Estimates from a network trained on simulations for known or invented materials (not first-principles results)

ML-HSE06 run on Cu10In4Al6Sr5O30 (Pbam) finished: high-frequency dielectric constant ε∞ = 3.93
ML-HSE06 run on CoLi2SiO4 (Pmn21) finished: high-frequency dielectric constant ε∞ = 2.88
ML-r2SCAN run on YAlN2 (Pna21) finished: high-frequency dielectric constant ε∞ = 5.40
ML-r2SCAN run on Fr2GeO3 (Cmcm) finished: electronic contribution to the dielectric constant from r2SCAN = 3.17
ML-r2SCAN run on Ce2Gd6InB3O18 (P1) finished: electronic contribution to the dielectric constant from r2SCAN = 4.27
ML-r²SCAN and r²SCAN+rVV10 run on Pb2PdF6 (P21/c) finished: high-frequency dielectric constant ε∞ = 3.38
ML-r2SCAN run on BiTb3O6 (Cmc21) finished: high-frequency dielectric constant ε∞ = 4.74
ML-HSE06 run on Cu2Fe2SrBaO6 (Cmce) finished: high-frequency dielectric constant ε∞ = 4.57
ML-r²SCAN and HSE06 run on Th2FeSe5 (C2/c) finished: high-frequency dielectric constant ε∞ = 8.9
ML-r2SCAN run on KNbSe2 (P63/mmc) finished: high-frequency dielectric constant ε∞ = 11.4
ML-HSE06 run on NpBa2K3S6 (C2/m) finished: high-frequency dielectric constant ε∞ = 4.23
ML-r2SCAN run on V3ScO9 (C2221) finished: electronic contribution to the dielectric constant from r2SCAN = 3.89
ML-HSE06 run on C6H3KN2Se4 (Cc) finished: high-frequency dielectric constant ε∞ = 3.89
ML-r²SCAN+U and HSE06 run on Cu4LiB3O9 (P-6) finished: high-frequency dielectric constant ε∞ = 3.29
ML-HSE06 run on Cu2P7 (C2/m) finished: high-frequency dielectric constant ε∞ = 11.2
ML-r2SCAN run on AlIn4CoTe8 (P-42m) finished: electronic contribution to the dielectric constant from r2SCAN = 9.9
ML-HSE06 run on Nb4Y3NdO16 (C222) finished: high-frequency dielectric constant ε∞ = 3.99
ML-r²SCAN+U and HSE06 run on CdFe3O(PO4)3 (P21/m) finished: high-frequency dielectric constant ε∞ = 3.47
ML-r2SCAN run on Zn3Ta2O8 (C2/c) finished: electronic contribution to the dielectric constant from r2SCAN = 4.05
ML-r2SCAN run on BiTaO4 (P-1) finished: electronic contribution to the dielectric constant from r2SCAN = 5.54
ML-r2SCAN run on AsSbO5 (P42/m) finished: electronic contribution to the dielectric constant from r2SCAN = 3.59
ML-r2SCAN run on NaSmP2S6 (P21/c) finished: electronic contribution to the dielectric constant from r2SCAN = 4.99
ML-HSE06 run on InYBaS4 (P21/m) finished: high-frequency dielectric constant ε∞ = 5.13
ML-HSE06 run on TiMgAg2Se4 (I-4) finished: high-frequency dielectric constant ε∞ = 6.54